Estimated by a model fitted to DFT

At the estimated DFT (r2SCAN) level, Br migration by the vacancy mechanism in GaN (P63mc) (wurtzite, on N's site, paired with a vacancy of N, charge +3) shows a migration barrier of 4.01 eV. At the estimated DFT (r2SCAN) level, diffusion of interstitial B in rhombohedral yttrium oxyfluoride (singly positive) shows a migration barrier of 0.93 eV. At the ML-predicted hybrid DFT (HSE06) level, vacancy-mediated Ni diffusion on the C sublattice in 4H-silicon carbide (net charge 0) shows a migration barrier of 4.33 eV. At the ML-DFT (r2SCAN) level, diffusion of interstitial H in rhombohedral lithium tantalate (singly negative) shows a migration barrier of 0.76 eV. At the ML-estimated DFT (r2SCAN) level, diffusion of interstitial Cr in wurtzite aluminum nitride (doubly positive) shows a migration barrier of 2.23 eV. According to ML-predicted hybrid DFT (HSE06), diffusion of interstitial Ta in rutile stannic oxide (doubly positive) has a migration barrier of 1.45 eV. At the ML-predicted DFT (r2SCAN) level, diffusion of interstitial As in orthorhombic yttrium trifluoride (singly negative) shows a migration barrier of 0.63 eV. At the ML-hybrid DFT (HSE06) level, Y migration by the interstitial mechanism in CaF2 (Fm-3m) (fluorite-type, charge +3) shows a migration barrier of 2.8 eV. According to ML-DFT (r2SCAN), vacancy-mediated Sr diffusion on the Mo sublattice in bcc molybdenum has a migration barrier of 1.8 eV. At the surrogate DFT (r2SCAN) level, diffusion of interstitial N in bixbyite yttria (singly positive) shows a migration barrier of 1.59 eV. At the estimated DFT (r2SCAN) level, Ga migration by the interstitial mechanism in Si (Fd-3m) (diamond-cubic, charge -1) shows a migration barrier of 0.79 eV. According to ML-predicted hybrid DFT (HSE06), diffusion of interstitial Be in diamond-cubic carbon (doubly positive) has a migration barrier of 0.9 eV. According to ML-predicted DFT (r2SCAN), diffusion of interstitial W in zinc-blende ZnSe (doubly positive) has a migration barrier of 1.06 eV. According to ML-estimated DFT (r2SCAN), vacancy-mediated Lu diffusion on the Ta sublattice in rock-salt tantalum monocarbide has a migration barrier of 5.08 eV. According to surrogate DFT (r2SCAN), Nb migration by the interstitial mechanism in SiO2 (P3221) (α-quartz, charge +3) has a migration barrier of 0.69 eV. According to ML-DFT (r2SCAN), diffusion of interstitial Nb in zinc-blende ZnTe (doubly positive) has a migration barrier of 1.5 eV. At the estimated hybrid DFT (HSE06) level, N migration by the interstitial mechanism in SrTiO3 (I4/mcm) (tetragonal, charge +1) shows a migration barrier of 1.89 eV. According to estimated hybrid DFT (HSE06), diffusion of interstitial Ge in zircon-type hafnium orthosilicate (doubly positive) has a migration barrier of 1.03 eV. According to ML-predicted DFT (r2SCAN), Cr migration by the interstitial mechanism in BAs (F-43m) (zinc-blende, charge +1) has a migration barrier of 2.12 eV. According to surrogate DFT (r2SCAN), vacancy-mediated B diffusion on the Ni sublattice in fcc nickel has a migration barrier of 1.16 eV. According to ML-hybrid DFT (HSE06), vacancy-mediated Cd diffusion on the Sc sublattice in bixbyite scandia (net charge -4) has a migration barrier of 2.35 eV. At the estimated hybrid DFT (HSE06) level, diffusion of interstitial N in polar orthorhombic hafnia (triply positive) shows a migration barrier of 0.99 eV. At the estimated hybrid DFT (HSE06) level, W migration by the interstitial mechanism in TiO2 (P42/mnm) (rutile, charge +3) shows a migration barrier of 1.88 eV. At the surrogate DFT (r2SCAN) level, vacancy-mediated Te diffusion on the O sublattice in hexagonal lanthana (net charge 0) shows a migration barrier of 3.08 eV. According to surrogate DFT (r2SCAN), diffusion of interstitial As in rutile germania (singly negative) has a migration barrier of 0.98 eV. According to ML-estimated DFT (r2SCAN), C migration by the interstitial mechanism in Si2N2O (Cmc21) (orthorhombic, charge 0) has a migration barrier of 1.95 eV. According to ML-DFT (r2SCAN), vacancy-mediated Ta diffusion on the Ga sublattice in zinc-blende gallium(III) arsenide (singly negative) has a migration barrier of 2.01 eV. According to estimated DFT (r2SCAN), vacancy-mediated Ag diffusion on the N sublattice in WC-type tantalum mononitride has a migration barrier of 4.96 eV. At the ML-predicted DFT (r2SCAN) level, vacancy-mediated Ni diffusion on the Co sublattice in hcp cobalt shows a migration barrier of 0.82 eV. At the ML-DFT (r2SCAN) level, Re migration by the vacancy mechanism in TiN (Fm-3m) (rock-salt, on N's site, paired with a vacancy of N) shows a migration barrier of 3.75 eV. According to ML-estimated DFT (r2SCAN), diffusion of interstitial Ge in zircon-type ZrSiO₄ (net charge 0) has a migration barrier of 0.38 eV. According to estimated DFT (r2SCAN), diffusion of interstitial Bi in β-silicon nitride (triply positive) has a migration barrier of 0.48 eV.